| compound | space group | theory | remark | result |
|---|---|---|---|---|
| Y10Sc6Si3Ag5 | P1, No. 1 | ML-r²SCAN | - | heat of formation -0.36 eV per atom |
| CdCoSnO4 | Imma, No. 74 | ML-r²SCAN+U, with HSE06's ε∞ | - | low-frequency dielectric constant 9.7 |
| Al3CrO6(01-12) slab | R-3, No. 148 | ML-r²SCAN | - | specific surface energy 1.82 J m-2 |
| glassy 43.3CaO-39.8SiO2-17La2O3 (mol%) | - | ML-r²SCAN | a learned potential made the glass | DC dielectric constant 13.9 |